According to ML-r²SCAN, rhombohedral LiSbTe2 (R-3m) (at 300 K) has a heat-capacity-weighted anharmonic phonon linewidth as a percentage of frequency of 7.90. According to ML-r²SCAN+rVV10, orthorhombic BiMg3O8Se2I (Pmmn) (at 300 K) has a heat-capacity-weighted anharmonic phonon linewidth as a percentage of frequency of 2.44.